{"formula": "cadmium scandium oxide Cd5Sc6O14", "sg": "Cmc21", "xc": "ML-r2SCAN", "distance to the next valence band [eV]": 0.001}